Crystal	Method	Remark	Result
Sr2TiO4(001) (I4/mmm) on Mg2Si(111) (Fm-3m)	ML-r²SCAN+rVV10 with HSE06 band edges	-	VBO (Sr2TiO4 − Mg2Si) -3.52 eV
VRuS4 (2L)	ML-r²SCAN+rVV10	this method failed a lab check	work of separation 0.378 J/m²